Formula & Theory & Valence offset (film less substrate) [eV] \\
\hline
F-43m TiPtSn(110) on P63/mmc WS2(0001) & ML-r²SCAN+rVV10 with HSE06 band edges & 0.53 \\
aluminum phosphide (110)/potassium fluoride (100) junction & ML-r²SCAN+rVV10 with HSE06 band edges & 4.40 \\
cesium lead fluoride (110)/chromium nitride (100) junction & ML-r²SCAN+rVV10 with HSE06 band edges & -1.10 \\
lutetium phosphate (100)/SiGe(110) junction, coincidence cell 2 & ML-r²SCAN+rVV10 with HSE06 band edges & -4.74 \\